All values below are estimates from a machine-learned model of what the named method would give, not calculations or measurements. Some random noise has been added.

Property: segregation energy per dopant atom; system: substitutional Al on the Si site in the interfacial region of W/Si(110) (remark: an idealized interface); ML-r2SCAN value: -0.7 eV.
The ML-r2SCAN prediction for the impurity-modified work of separation of the Pb(111)/Al-ended Ti2AlC(0001) (211 MAX structure) boundary decorated with 11.0 atoms of H per square nanometre (remark: not checked against measurements) is about 0.34 J/m2.
The ML-r2SCAN data give the dopant segregation energy (positive if the dopant prefers the semiconductor interior to every interface site) for one O atom in an interstitial position sitting between the Er5Si3 (Mn5Si3 type) film and the Si(001) surface (remark: an idealized interface) as about -2.1 eV.
Within the ML-HSE06 approximation, the defect-defect binding energy for substitutional Ru in the first coordination shell of substitutional Mn on the Ge site in Ge (Fd-3m) (remark: all defects neutral) takes the value 1.33 eV.
Here the segregation energy per dopant atom for an interface between Hf2Au and Si(110) containing the Al-on-Si substitution (remark: an idealized interface) is given by ML-r2SCAN as -1.3 eV.
The ML-r2SCAN prediction for the work of separation (relaxed separated slabs minus the joined interface, per unit area, with the impurity on its preferred side) of Mo(110) bonded to TiO2-ended cubic perovskite-type SrTiO3(001) with 1.2e15 B atoms per square centimetre in between (remark: not checked against measurements) is 1.4 J/m2.
